Formula	Symmetry	Functional	Result
SmRbP4O12	#4	ML-r²SCAN	CBM effective mass 0.5 mₑ
MgTi6V3Ni2O3	P3m1	ML-r²SCAN	bulk modulus K 165 GPa